LiPrS2 in R-3m
functional: ML-r2SCAN meta-GGA
electronic contribution to the dielectric constant: 5.61

rhombohedral Ag2F6KRh in R-3, #148
functional: ML-r2SCAN meta-GGA
r2SCAN electronic dielectric constant: 2.84

Y5Sc2MoN9 in Cm
functional: ML-r2SCANh
electronic contribution to the dielectric constant: 7.83

monoclinic NbO8Ti3 in Cm, #8
functional: ML-r2SCAN+U and HSE06
electronic contribution to the dielectric constant: 5.97

trigonal BeO4Te in P3121, #152
functional: ML-r2SCAN meta-GGA
r2SCAN electronic dielectric constant: 3.12

trigonal AsMg2NiO6 in P-3, #147
functional: ML-HSE06 hybrid DFT
electronic contribution to the dielectric constant: 4.37

BaNbVO6 in P3
functional: ML-r2SCAN meta-GGA
electronic contribution to the dielectric constant: 4.26

orthorhombic CuNaS3Zr in Cmcm, #63
functional: ML-r2SCAN and r2SCAN+rVV10
electronic contribution to the dielectric constant: 7.83

orthorhombic Ag7Er2S2Te15Tm7 in Pmm2, #25
functional: ML-r2SCAN and r2SCAN+rVV10
electronic contribution to the dielectric constant: 9.2

monoclinic AlCN in C2/m, #12
functional: ML-r2SCAN meta-GGA
electronic contribution to the dielectric constant: 4.32

orthorhombic Ba6Mg2Mo3O18Zn in Pmc21, #26
functional: ML-r2SCAN meta-GGA
r2SCAN electronic dielectric constant: 4.44

triclinic AsGaO5Si in P1, #1
functional: ML-HSE06 hybrid DFT
electronic contribution to the dielectric constant: 2.83

monoclinic MnP2S6 in C2/c, #15
functional: ML-r2SCAN meta-GGA
r2SCAN electronic dielectric constant: 5.70

orthorhombic CdSeO3 (cadmium selenite) in Pnnm, #58
functional: ML-HSE06, on the structure from r2SCAN+rVV10
high-frequency dielectric constant (HSE06): 3.50

orthorhombic CdMg2O8V2 in Cmce, #64
functional: ML-HSE06, on the structure from r2SCAN
electronic contribution to the dielectric constant: 3.68

ScTa3O6 in P63/mcm
functional: ML-r2SCAN meta-GGA
r2SCAN electronic dielectric constant: 8.8